Estimated by a model fitted to DFT

{"formula": "Fd-3m LuIr2(111) on Pm-3m Cu3Au(111)", "xc": "ML-estimated r²SCAN+rVV10", "work per unit area to separate the interface into two free surfaces [J/m2]": 3.67}
{"formula": "Fm-3m Rh(100) on P42/mnm SnO2(100)", "xc": "ML-estimated r²SCAN+rVV10", "remark": "this method failed a lab check: work of separation", "work per unit area to separate the interface into two free surfaces [J/m2]": 2.05}
{"formula": "half-Heusler LiAlSi(110)/rock-salt LiH(100) junction", "xc": "ML-estimated r²SCAN+rVV10", "work per unit area to separate the interface into two free surfaces [J/m2]": 0.43}
{"formula": "tetragonal BaTiO3(100)/cubic CdTe(100) junction", "xc": "ML-estimated r²SCAN+rVV10", "work per unit area to separate the interface into two free surfaces [J/m2]": 0.58}